Properties predicted by machine learning (not first-principles results)

ML-r2SCAN meta-GGA gives ScCrTe2 in #164 a formation energy of -0.90 eV per atom.
ML-r2SCAN+U predicts that K12Ca5Ti6VF28 in #12 has a formation energy of -3.19 eV per atom.
ML-r2SCAN meta-GGA gives K3Na2Ce5Co10N10 in #82 a formation energy of -0.57 eV per atom.
ML-r2SCAN meta-GGA predicts that CuGe12Si16As3 in P21/c has a formation energy of 0.03 eV per atom.
ML-HSE06+D3 predicts that GaSeI in #58 has a formation energy of -0.64 eV per atom.
ML-r2SCAN meta-GGA gives Pt3Cu2Bi2 in #12 a formation energy of -0.08 eV per atom.
ML-r2SCAN+rVV10 predicts that MgCd2GaCl9 in #9 has a formation energy of -1.57 eV per atom.
ML-r2SCAN+rVV10 gives Y3AsS3 in #214 a formation energy of -2.21 eV per atom.
ML-r2SCANh gives Cu8Fe7SiO16 in #12 a formation energy of -1.39 eV per atom.
ML-r2SCAN meta-GGA predicts that Mg5PdGa4 in #123 has a formation energy of -0.24 eV per atom.
ML-HSE06+D3 predicts that CdC2S2O6F6 in #148 has a formation energy of -1.52 eV per atom.
ML-r2SCAN meta-GGA gives Rb6MgZn6Cd2Se12 in #12 a formation energy of -1.09 eV per atom.
ML-r2SCAN+rVV10 gives MgBr2·8H2O in #64 a formation energy of -1.18 eV per atom.
ML-r2SCAN+U predicts that GaCrMo2O8 in Immm has a formation energy of -2.08 eV per atom.
ML-HSE06 hybrid DFT predicts that K2B2Se3S in #5 has a formation energy of -0.73 eV per atom.
ML-r2SCAN meta-GGA predicts that LaVO2 in C2 has a formation energy of -2.81 eV per atom.